These calculated values have been blurred a little, so none is exact.

For the work of separation for Ru(0001) on MgF2(100) (rutile structure) (remark: this method failed a lab check: a work of adhesion's change between two substrates), the approximate r2SCAN+rVV10 value is about 0.43 J m⁻².
This section concerns Ba2BiSbO6(01-12) with a silicon(100) overlayer, whose work of separation in approximate r2SCAN+rVV10 is about 1.32 J m⁻².
In the case of GaO2H(100) with a hafnium silicate (110) overlayer, the work of separation from approximate r2SCAN+rVV10 is 1.69 J m⁻².
Evaluating the work of separation for copper gallium diselenide (101) with an indium arsenide (110) overlayer with approximate r2SCAN+rVV10 gives 1.0 J m⁻².
Based on approximate r2SCAN+rVV10, the work of separation for Cu2HgGeS4(001) with a Co2FeSi(100) overlayer (remark: this method failed a lab check: work of separation) is estimated at about 1.24 J m⁻².
Turning to arsenic telluride (100) with a LuPd(111) overlayer (remark: this method failed a lab check: work of separation), the approximate r2SCAN+rVV10 work of separation amounts to about 2.8 J m⁻².
